Approximate values from a learned model for known or invented materials (not calculations).

ML-r2SCAN+rVV10 run on GaSb4P4Pt2W [P21] finished: shear modulus = 76 GPa
ML-DFT-r2SCAN run on Cu2Zn2Mo [P-3m1] finished: shear modulus = 58 GPa